Surrogate-model predictions

quartz-type GeO2, nearest-neighbor pair of Te replacing an O atom and In substituting for Ge | ML-HSE06 (remark: shallow levels aren't counted) | CBM-referenced depth of ε(+3/+2): 4.17 eV
C [Fd-3m], vacancy-mediated silver diffusion, diamond-cubic, on C's site, paired with a vacancy of C, charge 0 | surrogate r2SCAN | migration enthalpy: 7.92 eV
SiC [P63mc], Sn_Si–V_Si complex in the +2 charge state, 4H | ML-estimated r2SCAN | diffusion barrier: 5.81 eV
rock-salt MgO, As on Mg's site next to Br on O's site | ML-estimated HSE06 (remark: shallow levels aren't counted) | ε(0/-2) above the valence band maximum: 6.14 eV
α-quartz SiO2, substitutional lithium on the silicon sublattice beside a carbon atom occupying a silicon site | estimated HSE06 | fixed-charge binding energy (q = -2): 1.11 eV
WSe2, interstitial Cr atoms [+1], bulk 2H | ML-predicted r2SCAN | rate-limiting migration barrier: 0.9 eV
ZrSiO4 [I41/amd], single Ga atom replacing Si and one N atom in place of a host O atom on neighbouring sites | ML-HSE06 | binding energy (positive if they attract) (Ga_Si(-1) + N_O(+1) → Ga_Si–N_O(0)): 0.84 eV
zinc-blende BAs, Y substituting for B next to a Cr interstitial | ML-predicted HSE06 | binding energy for E_F pinned at mid-gap: 0.33 eV